Y0.5Bi0.5Sc0.75Lu0.25O3/KTa0.25Nb0.75O3 interface (substrate: SrTiO3(001)) by an ML model of a dielectric-dependent hybrid + spin-orbit coupling (remark: this method failed a lab check) -> barrier height for holes going from the first layer to the second layer 1.1 eV
Rb2AgTaS4 (011) (Fddd), from the bulk band edges by ML-r2SCAN+rVV10 -> ionization potential 4.5 eV
LuHfNbCo3Ni (041) (C2) by ML-r²SCAN -> surface energy per unit area 2.2 J m-2
Zn0.4375Cd0.5625Se/In0.125Al0.625Ga0.25As0.375Sb0.625 interface (substrate: GaAs(001)) by ML-HSE06 + spin-orbit coupling (remark: this method failed a lab check) -> barrier height for holes going from the first layer to the second layer -1.4 eV
Al3Zn3Ga3P4O22 (Cmcm) by ML-r²SCAN -> total (electronic + ionic) dielectric constant 9
Ba2MgGe2 (C2/m), neutral Ba vacancy defect, Ba-rich by ML-r²SCAN -> ΔEf 2.1 eV
Rh2B3 (P6_3/mmc) by ML-r²SCAN -> orientation-averaged linear expansion coefficient α(300 K) 7 ppm/K
Hg3In2O6 (I4/mmm), neutral O vacancy, O-rich by ML-r2SCAN+rVV10 -> ΔEf 1.5 eV
amorphous Ga–Si–Te–Se (13 at.% Ga, 6 at.% Si, 38 at.% Te and 43 at.% Se) by an ML model of a learned potential -> density (d) 4.8 g/cm^3
KPd5Sb3 (Cmcm) by ML-r²SCAN -> r2SCAN plasma frequency 3.0 eV
monolayer GaSe on AuIn2(111) by ML-r2SCAN+rVV10 with HSE06 band edges (remark: this method failed a lab check) -> ΦBn 0.8 eV
ordered Rb0.5K1.5SeO4 (P-3m1) by ML-r²SCAN -> E_f -1.5 eV/atom
amorphous As57Al27Sn16 oxide by ML-r²SCAN (remark: a learned potential made the glass) -> static dielectric constant 8
ordered Al0.6In0.4As0.6P0.4 (01-12) (P3m1), from the bulk band edges by ML-HSE06 -> ionization potential 5.4 eV
Mg7Co (I4/mmm), Co and Mg on each other's sites, charge: 0 by ML-r²SCAN -> defect formation energy E_form of a closely spaced antisite pair 0.4 eV
amorphous Zn64N20Zr16 oxynitride with 50% N by ML-r2SCAN with HSE06's shift (remark: a learned potential made the glass; this method failed a lab check) -> predicted Tauc band gap 2.7 eV